Rough figures, taken from calculations and perturbed at random.

Estimated E(d = 3.73 Å) − E(nearest pair) for q = -1 (lowest found) for a F_N-V_Ga pair in wurtzite gallium nitride (approximate r²SCAN): about 1.94 eV.
The E(d = 5.92 Å) − E(nearest pair) for q = +2 (lowest found) for a Si_In-Sn_In pair in CuAu-I ordered In₀.₅Ga₀.₅As (P-4m2, an ordered alloy), according to approximate r²SCAN, is about -0.32 eV.
With approximate r²SCAN, the E(d = 3.73 Å) − E(nearest pair) for q = 0 (lowest found) for an Al_Ga-P_N pair in wurtzite gallium nitride (P6₃mc) is about -0.42 eV.
In approximate r²SCAN, the E(d = 4.49 Å) − E(nearest pair) for q = -2 (lowest found) associated with a N_O-Sc_Hf pair in monoclinic hafnium oxide is -0.2 eV.
We report the approximate r²SCAN E(d = 3.97 Å) − E(nearest pair) for q = +2 (lowest found) for F on O's site next to F on O's site in monoclinic ZrO2 (P21/c) as 0.0 eV.
The E(d = 3.08 Å) − E(nearest pair) for q = 0 (lowest found) that approximate r²SCAN assigns to Mg on Al's site next to O on N's site in wurtzite AlN (P63mc) is about 0.51 eV.
We consider an As_N-B_Ga pair in wurtzite gallium nitride (P6₃mc), for which the approximate r²SCAN E(d = 3.73 Å) − E(nearest pair) for q = 0 (lowest found) is 1.27 eV.
If you need the E(d = 4.63 Å) − E(nearest pair) for q = -1 (lowest found) for a C_O-Ta_Zr pair in monoclinic zirconia (P2₁/c), approximate r²SCAN gives about 0.73 eV.
The predicted E(d = 5.06 Å) − E(nearest pair) for q = 0 (lowest found) for a Mo_W-O_S pair in 2H-tungsten disulfide (P6₃/mmc), using approximate r²SCAN, is -0.2 eV.
Within approximate r²SCAN, the E(d = 4.17 Å) − E(nearest pair) for q = +1 (lowest found) for a Mg_Sc-V_O pair in C-type scandium oxide comes to about 0.62 eV.
For a P_S-Ta_Mo pair in molybdenite (molybdenum disulfide) (P6₃/mmc), the approximate r²SCAN E(d = 5.08 Å) − E(nearest pair) for q = -2 (lowest found) is -0.4 eV.
